Surrogate-model predictions (not simulated directly)

| crystal | symmetry | method | valence-band linear Rashba/Dresselhaus spin-splitting coefficient [eV Å] |
|---|---|---|---|
| C2H10Cl2N2 | P21/c | ML-r2SCAN + spin-orbit coupling | 0.000 |
| Ca₂AtBr₃ | R3̄m | ML-r2SCAN + spin-orbit coupling | 0.000 |
| HgH6C6Se2I2N4 | P21/c | ML-r2SCAN + spin-orbit coupling | 0.000 |
| Ag2SnTe2 | C2/c | ML-r2SCAN + spin-orbit coupling | 0.000 |
| Bi₃CsTe₅ | C2/m | ML-r2SCAN + spin-orbit coupling | 0.000 |
| Lu₂Zr₄ZnSb₆As₆O₃₆ | P1 | ML-r2SCAN + spin-orbit coupling | 0.072 |
| Si₃₂H₁₆Br₂N₈Zr | P1̄ | ML-r2SCAN + spin-orbit coupling | 0.000 |
| C9H12N4O4Te | P-1 | ML-r2SCAN + spin-orbit coupling | 0.000 |